formula  theory  remark  εs
a-AlSnInGaOx (Al:Sn:In:Ga = 46:30:18:6)  ML-r2SCAN  a learned potential made the glass  12.1
a-Sr-Zr-O-N (cation ratio Sr:Zr = 90:10, N/(N+O) = 0.42)  ML-r2SCAN  a learned potential made the glass  16.1
a-SiMgBOx (Si:Mg:B = 62:21:17)  ML-r2SCAN  a learned potential made the glass  4.89
amorphous Si86La14 oxynitride with 19% N  ML-r2SCAN  a learned potential made the glass  7.31
amorphous In88Ta12 oxynitride with 60% N  ML-r2SCAN  a learned potential made the glass  21.3
a-YGeOx (Y:Ge = 56:44)  ML-r2SCAN  a learned potential made the glass  14.1
amorphous Sn56Zn23Ga21 oxide  ML-r2SCAN  a learned potential made the glass  14.1
amorphous Sn43In35Zn22 oxide  ML-r2SCAN  a learned potential made the glass  15.3
a-ZrBiHfOx (Zr:Bi:Hf = 62:29:9)  ML-r2SCAN  a learned potential made the glass  24.9
a-Sb–B–Te (29 at.% Sb, 16 at.% B and 55 at.% Te)  ML-r2SCAN  a learned potential made the glass  31.3
amorphous Ge34As17In49  ML-r2SCAN  a learned potential made the glass  26.1
a-Al-Si-O-N (cation ratio Al:Si = 73:27, N/(N+O) = 0.08)  ML-r2SCAN  a learned potential made the glass  7.6
a-HfLaScOx (Hf:La:Sc = 49:40:11)  ML-r2SCAN  a learned potential made the glass  21.9
a-Hf-Sc-O-N (cation ratio Hf:Sc = 80:20, N/(N+O) = 0.09)  ML-r2SCAN  a learned potential made the glass  20.5
a-Si-Y-Ta-O-N (cation ratio Si:Y:Ta = 50:25:25, N/(N+O) = 0.24)  ML-r2SCAN  a learned potential made the glass  12.2
a-ZnSiTeGaOx (Zn:Si:Te:Ga = 46:23:16:15)  ML-r2SCAN  a learned potential made the glass  10.5
a-SiTeLaOx (Si:Te:La = 46:33:21)  ML-r2SCAN  a learned potential made the glass  11.7
amorphous Al74Si18Ti8 oxide  ML-r2SCAN  a learned potential made the glass  8.4
a-HfAlOx (Hf:Al = 60:40)  ML-r2SCAN  a learned potential made the glass  15.2
amorphous Si39C33Hf28 oxide  ML-r2SCAN  a learned potential made the glass  6.52
amorphous Hf86Ni14 oxide  ML-r2SCAN  a learned potential made the glass  19.1
amorphous In51Zn36Ge13 oxide  ML-r2SCAN  a learned potential made the glass  14.2
a-AlHfZnOx (Al:Hf:Zn = 54:35:11)  ML-r2SCAN  a learned potential made the glass  12.9
amorphous Hf56La20Zr17Ti7 oxide  ML-r2SCAN  a learned potential made the glass  21.6